Machine-learning estimates, not calculations

- ZnTe [F-43m], Se on Te's site next to a vacancy of Te: ML-predicted HSE06 binding energy (positive if they attract) (Se_Te(0) + v_Te(0) → Se_Te–v_Te(0)) 0.23 eV
- wurtzite beryllium monoxide, defect pair of a zinc-for-beryllium substitution and a boron-for-beryllium substitution: ML-predicted HSE06 binding energy (positive if they attract) (B_Be(-4) + Zn_Be(-2) → B_Be–Zn_Be(-6)) -1.36 eV
- rock-salt tantalum(IV) carbide [Fm3̄m], vacancy-assisted diffusion of substitutional indium on carbon sites: surrogate r2SCAN migration barrier 4.71 eV
- alpha-Al2O3 [R-3c], Na on Al's site next to Sr on Al's site: ML-HSE06 (remark: shallow levels aren't counted) transition level above valence band (+2/+1) 0.28 eV
- β-gallia, defect pair of carbon at an interstitial site and a nickel-for-gallium substitution: ML-estimated HSE06 (remark: shallow levels aren't counted) transition level above valence band (0/-1) 3.78 eV
- carbon [Fd3̄m], defect pair of cobalt at an interstitial site and a single vacancy: surrogate HSE06 (remark: shallow levels aren't counted) transition level above valence band (0/-1) 2.47 eV
- wurtzite GaN [P63mc], Y on Ga's site next to interstitial Mn: ML-estimated HSE06 (remark: shallow levels aren't counted) transition level above valence band (+2/+1) 1.62 eV
- zinc-blende indium monophosphide [F4̄3m], defect pair of a phosphorus-site vacancy and an yttrium-for-indium substitution: ML-HSE06 binding energy (positive if they attract) (Fermi level at the conduction band's bottom) 0.31 eV
- zinc-blende cadmium(II) telluride [F4̄3m], nitrogen hopping between interstitial positions, 1+ charge state: surrogate r2SCAN migration barrier 0.79 eV
- BAs [F-43m], Hf migration by the interstitial mechanism, zinc-blende, charge 0: ML-r2SCAN migration barrier 1.96 eV
- InGaZnO4 [P2/m], W on In's site next to Zr on Ga's site, an ordered alloy: ML-HSE06 binding energy (positive if they attract) (Fermi level at the conduction band's bottom) -0.14 eV
- beta-trisilicon tetranitride, defect pair of manganese at an interstitial site and a phosphorus-for-silicon substitution: ML-HSE06 binding energy (positive if they attract) (P_Si(0) + Mn_i(0) → P_Si–Mn_i(0)) 2.36 eV